Surrogate-model predictions

Compound, Space group, System, Method, Result
α-quartz germanium(IV) oxide, -, Li_Ge–Na_i pair, ML-HSE06, complex binding energy for Li_Ge′ + Na_i• → (Li_Ge-Na_i)× (isolated defects minus complex) 1.93 eV
wurtzite GaN, P63mc, Si on Ga's site next to interstitial C, surrogate HSE06, complex binding energy for Si_Ga• + C_i• → (Si_Ga-C_i)•• (isolated defects minus complex) -0.35 eV